# Properties predicted by machine learning for materials that may not exist (not calculations)

Calculations on Hf₆Ga₆MoRh₂W₃ (P-62m) with ML-r²SCAN yield a density of 12.7 g/cm³.
With ML-r²SCAN, we obtain for LuSF (R-3m) a mean polar LO phonon energy of 42.2 meV.